Machine-learning estimates, not calculations

crystal; functional; interfacial work of separation [J/m^2]
BP(110) [F-43m] deposited on RuSb2(101) [Pnnm]; ML-predicted r²SCAN+rVV10; 1.52
Pnma YCrO3(100) on I4/mmm Ba4As2O(001); ML-predicted r²SCAN+rVV10; 1.36